These notes report only estimates from a machine-learned model of what the named methods would give, not calculations or measurements. Some random noise has been added.

Note that the ML-estimated r2SCAN work of separation (relaxed separated slabs minus the joined interface, per unit area, with the impurity on its preferred side) for the Cu(001)/aluminium diboride-type MgB2(10-11) interface after the addition of P at a dose of 6.2e14 cm^-2 (remark: not checked against measurements) is 1.7 J/m².
If ML-estimated HSE06 is used for the Hf_Ge substitutional defect adjacent to Br occupying one Ge site in Ge, the resulting pair binding strength (energy by which the neutral pair lies below its separate neutral constituents) is 2.6 eV.
Modelling SrF2(111) (fluorite structure) covered first with O at a coverage of 1 ML and then with Na(110) (remark: not checked against measurements) with ML-estimated r2SCAN, one finds that the work of separation after relaxation is 0.75 J/m2.
The pair dissociation energy (energy needed to split the neutral pair into isolated neutral defects) obtained with ML-estimated HSE06 for an extra Hf atom between lattice sites immediately neighbouring the Ta_i defect in SiGe is 1.2 eV.
Question: For one Au atom in an interstitial position at the interface that Si(001) forms with Zr5Ge3 (Mn5Si3 type) (remark: an idealized interface), what is the segregation energy per atom (most stable interface position minus a position inside the semiconductor) in ML-estimated r2SCAN? Answer: -4.7 eV.
ML-estimated HSE06 | substitutional Cl on the O site in the first coordination shell of the Mn interstitial in Y2O3 | binding energy (cost of moving the two defects far apart, all species neutral) | -0.4 eV
Modelling Re(0001)/Ta-ended CuAl2-type Ta2B(001) with 13.0 atoms of Cl per square nanometre between film and substrate (remark: this method has passed no lab check, and failed one on pairs that react) with ML-estimated r2SCAN+rVV10, one finds that the impurity-modified work of separation is 1.6 J/m².
The work of separation (relaxed, with the impurity staying on whichever surface gives the lower energy) for Pb(111) on Zr-ended Zr2SnC(0001) (211 MAX structure) with Zr at 1.14 monolayer coverage between them (remark: this method has passed no lab check, and failed one on pairs that react), according to ML-estimated r2SCAN+rVV10, is 2.5 J/m².
Entry for one O atom in an interstitial position paired with Cd on the B sublattice at nearest-neighbour distance in zinc-blende BAs: ML-estimated HSE06 association energy (energy released on pairing, with all species neutral) = 0.9 eV.
If you need the interfacial work of separation for Bi(0001) on MgB-ended MgB2(10-14) (aluminium diboride structure) with 1.50 ML of Cl trapped beneath the film (remark: not checked against measurements), ML-estimated r2SCAN gives 0.3 J/m2.
Note on the HfNi2Si2/Si(111) interface with an interstitial Zn atom (remark: an idealized interface): segregation energy (minimum dopant energy over interface sites minus its energy within the semiconductor) with ML-estimated r2SCAN is about -2.28 eV.
The ML-estimated r2SCAN+rVV10 prediction for the relaxed adhesion energy (work per area to split the interface, minimized over which surface keeps the impurity) of the Cu(001)/rutile-type MgF2(110) stack with O at a coverage of 1/2 ML between the layers (remark: this method failed a lab check: a work of adhesion's change between two substrates) is 0.8 J/m².
Turning to an interstitial Hf atom at the buried interface of amorphous TaYO4-covered Si(001) (remark: an idealized interface; a learned potential made the glass), the ML-estimated r2SCAN solute segregation energy (energy with the dopant at its preferred interface site less that with it in the semiconductor) amounts to -1.2 eV.
For a layer of In(101) on a substrate of NbB(010) (CrB structure) with Mg at a dose of 1.2e15 cm^-2 sandwiched between them (remark: this method has passed no lab check, and failed one on pairs that react), the work of separation expected from ML-estimated r2SCAN+rVV10 is 1.7 J/m2.
